These calculated values have been blurred a little, so none is exact.

For the segregation energy from bulk In$_{0.5}$Ga$_{0.5}$P of Sc in place of Ga or In at the interface of In0.5Ga0.5P on GaAs(001) (0.78×10¹⁴ per cm²), approximate DFT-r2SCAN yields 0.19 eV.
What does approximate r2SCAN+rVV10 give for the W$_{sep}$ of I4/mcm AgAuF4(112) on R-3m KErTe2(0001)? about 0.99 J m⁻².
The predicted VBO (GaAs$_{0.9375}$P$_{0.0625}$ − GaAs$_{0.8125}$P$_{0.1875}$) for GaAs$_{0.9375}$P$_{0.0625}$/GaAs$_{0.8125}$P$_{0.1875}$ on a (001) In$_{0.3125}$Al$_{0.6875}$P substrate, using approximate HSE06 + spin-orbit coupling, is about 0.06 eV.
Q: What is the approximate r2SCAN+rVV10 W$_{sep}$ for RbI(100) (Fm$\bar{3}$m) covered by PtAl(100) (P2$_{1}$3) (remark: this method failed a lab check: work of separation)? A: 0.15 J m⁻².
For the HfSe$_{2}$(0001) (P$\bar{3}$m1)/CaMg$_{2}$Bi$_{2}$(0001) (P$\bar{3}$m1) heterointerface, the CBO (HfSe$_{2}$ − CaMg$_{2}$Bi$_{2}$) expected from approximate r2SCAN+rVV10 with HSE06 band edges is -0.50 eV.
We report the approximate DFT-HSE06 metastable (-2/-1) defect level below the bottom of the conduction band for a complex of aluminum on a lattice site and nitrogen on a lattice site in diamond-cubic germanium (Fd$\bar{3}$m) as 0.11 eV.
